Compound	Method	Remark	Mass density [g/cc]
a-(GeO$_2$)$_{0.51}$(ZrO$_2$)$_{0.49}$	ML-r2SCAN+rVV10	a learned potential made the glass	4.8
a-(SnO$_2$)$_{0.62}$(MgO)$_{0.2}$(ZnO)$_{0.18}$	ML-r2SCAN+rVV10	a learned potential made the glass	6.0
a-W$_{52}$Ta$_{48}$ (at.%)	ML-r2SCAN	a learned potential made the glass	16.5
a-Sr$_{0.45}$Si$_{0.4}$La$_{0.15}$O$_{0.738}$N$_{0.492}$	ML-r2SCAN+rVV10	a learned potential made the glass	4.3
amorphous Sb11Ge3Te81S5	ML-r2SCAN+rVV10	a learned potential made the glass	5.7
a-Zn$_{18}$Sb$_8$Te$_{74}$ (at.%)	ML-r2SCAN+rVV10	a learned potential made the glass	5.7
amorphous In53Zn26Al21 oxide	ML-r2SCAN+rVV10	a learned potential made the glass	5.9
a-(HfO$_2$)$_{0.48}$(TiO$_2$)$_{0.402}$(Al$_2$O$_3$)$_{0.117}$	ML-r2SCAN+rVV10	a learned potential made the glass	6.4
a-Zr$_{39}$Si$_9$Te$_{52}$ (at.%)	ML-r2SCAN+rVV10	a learned potential made the glass	5.6
a-(MgO)$_{0.675}$(Sc$_2$O$_3$)$_{0.325}$	ML-r2SCAN+rVV10	a learned potential made the glass	3.5
a-In$_{42}$Ge$_{22}$Te$_{25}$Se$_{11}$ (at.%)	ML-r2SCAN+rVV10	a learned potential made the glass	5.9
amorphous La41Ti31Ca23P5	ML-r2SCAN	a learned potential made the glass	4.4
a-Fe$_{76}$Zr$_{10}$Ge$_{14}$ (at.%)	ML-r2SCAN	a learned potential made the glass	7.6
amorphous Ti54Zr29La15Hf2 oxide	ML-r2SCAN+rVV10	a learned potential made the glass	5.0
amorphous Ge32Sn22Sb9Te37	ML-r2SCAN+rVV10	a learned potential made the glass	5.8
a-Sn$_{32}$Sb$_{32}$Se$_{36}$ (at.%)	ML-r2SCAN+rVV10	a learned potential made the glass	5.8